Approximate values: calculated results with some random noise added.

The E_bind (Si(Zr)^{×} + V(O)^{×} → (Si(Zr)-V(O))^{×}, isolated defects minus complex) for the Si(Zr)–V(O) pair in m-zirconia, according to approximate DFT-HSE06, is about 0.43 eV.
The approximate DFT-r2SCAN functional places the E_bind (In(Ga)^{×} + V(Ga)^{×} → (In(Ga)-V(Ga))^{×}, isolated defects minus complex) for In on Ga's site next to a vacancy of Ga in beta-Ga2O3 (C2/m) (remark: In_Ga–v_Ga can rearrange into a lower defect; v_Ga can rearrange into a lower defect) at about 0.3 eV.
The E_bind (C(O)^{×} + Y(Zr)′ → (C(O)-Y(Zr))′, isolated defects minus complex) that approximate DFT-HSE06 assigns to C on O's site next to Y on Zr's site in monoclinic ZrO2 (P21/c) is 0.19 eV.
Next is Nb on Zr's site next to Sc on Zr's site in monoclinic ZrO2 (P21/c), where approximate PBE0 puts the E_bind (Nb(Zr)^{×} + Sc(Zr)′ → (Nb(Zr)-Sc(Zr))′, isolated defects minus complex) at -0.18 eV.
Based on approximate DFT-HSE06, the E_bind (Mn(Ga)′ + V(N)^{•} → (Mn(Ga)-V(N))^{×}, isolated defects minus complex) for Mn on Ga's site next to a vacancy of N in wurtzite GaN (P63mc) is estimated at about 1.4 eV.
Approximate DFT-HSE06 puts the E_bind (Fermi energy at the conduction band edge, isolated defects minus complex) for the C(As)–V(As) pair in zinc blende gallium arsenide (remark: v_As can rearrange into a lower defect) at -0.06 eV.
The predicted E_bind (Fermi level at the host's own trapped hole's level, isolated defects minus complex) for the C(O)–Sn(Ga) pair in β-gallium oxide (remark: C_O–Sn_Ga(+5) may not be converged; C_O(+5) may not be converged), using approximate DFT-HSE06, is about -1.4 eV.
What does approximate DFT-HSE06 give for the E_bind (Ge(Y)^{•} + O(i)^{×} → (Ge(Y)-O(i))^{•}, isolated defects minus complex) of the Ge(Y)–O(i) pair in C-type yttrium oxide? 1.18 eV.
For the W(Hf)–V(Hf) pair in HZO (Pc, alloy in an ordered configuration) (remark: W_Hf–v_Hf(-5) may not be converged; W_Hf–v_Hf can rearrange into a lower defect; v_Hf can rearrange into a lower defect; a level of W_Hf–v_Hf may be missing), approximate DFT-HSE06 gives the E_bind (W(Hf)′ + V(Hf)′′′′ → (W(Hf)-V(Hf))′′′′′, isolated defects minus complex) as 0.2 eV.
The approximate DFT-HSE06 number for the E_bind (Fermi energy at the valence band edge, isolated defects minus complex) of the Ga(Ge)–Si(Ge) pair in diamond-cubic germanium (Fd-3m) is about 0.19 eV.
In this work, the E_bind (Al(Si)′ + Al(Si)′ → (Al(Si)-Al(Si))′′, isolated defects minus complex) for the Al(Si)–Al(Si) pair in zircon (ZrSiO4) at the approximate DFT-HSE06 level is about 0.1 eV.
Based on approximate DFT-r2SCAN, the E_bind (Ge(Al)^{•} + Mg(Al)′ → (Ge(Al)-Mg(Al))^{×}, isolated defects minus complex) for Ge on Al's site next to Mg on Al's site in wurtzite AlN (P63mc) is estimated at 0.5 eV.
The approximate PBE0 functional places the E_bind (Ca(Y)′ + Hf(Y)^{•} → (Ca(Y)-Hf(Y))^{×}, isolated defects minus complex) for the Ca(Y)–Hf(Y) pair in cubic yttrium oxide at about 0.26 eV.
With exchange and correlation described by approximate DFT-HSE06, the E_bind (Fermi energy at the valence band edge, isolated defects minus complex) for the Ag(Zn)–V(S) pair in zinc blende ZnS (F-43m) is 0.7 eV.
